Estimates, from a fitted model

For each compound: ML-estimated band gap [electron-volts]; ML-estimated volume modulus [GPa]; ML-estimated energy of formation [eV/atom]; ML-estimated high-frequency dielectric constant; ML-estimated Debye characteristic temperature [kelvin]
Rb$_2$Sb$_{3.4}$In$_{0.6}$S$_7$: 1.94 21 -0.65 6.6 183
CeFTe: 1.66 69 -2.94 6.3 249
Na$_{2.97}$Li$_{0.03}$PrB$_2$O$_6$: 5.16 74 -2.73 2.8 429
Sn0.04Ti0.96NiW0.028O3 [R-3]: 2.42 190 -2.44 5.3 592
K$_{1.6}$Na$_{0.4}$CdSnS$_4$: 2.77 23 -1.01 4.3 207
Cu$_{1.536}$Ag$_{0.384}$Br$_{0.3}$O$_{0.78}$: 1.86 75 -0.47 6.1 171
Na3Mn3C2O8: 4.15 76 -1.94 2.9 449
Y$_{0.95}$Ti$_{0.05}$N: 1.74 170 -1.93 8 583
Co$_{0.98}$Mn$_{0.02}$Ga$_2$O$_4$: 3.36 210 -2.03 3.8 553
K$_3$AlSi$_3$O$_9$: 6.93 57 -3.00 2.3 475
Na$_3$AsF$_8$: 6.79 32 -2.74 1.7 311
Al$_{0.36}$Ga$_{0.64}$As$_{0.556}$Sb$_{0.444}$: 1.23 68 -0.37 11 312
Ag$_{0.95}$Hg$_{0.05}$O: 1.00 90 -0.11 16 229
barium nitride: 0.82 37 -0.67 8 164
BO20BrI14: 2.41 27 -0.52 4.8 182
CaRuTeO$_6$: 1.10 100 -1.76 4.8 400